Machine-learning estimates, not calculations

Within ML-r2SCAN+rVV10, V3B4(110)/Ti2O(01-11) is found to have a W_sep of 3.68 J/m^2. Cu3VSe4(110)/KHgF3(110) was studied in ML-r2SCAN+rVV10, where its W_sep equals 0.68 J/m^2. Within ML-r2SCAN+rVV10, YScO3(001)/OsP2(010) is found to have a W_sep of 1.52 J/m^2. Within ML-r2SCAN+rVV10, Na(100)/Ca2ZnN2(001) (remark: this method failed a lab check: work of separation) is found to have a W_sep of 0.54 J/m^2.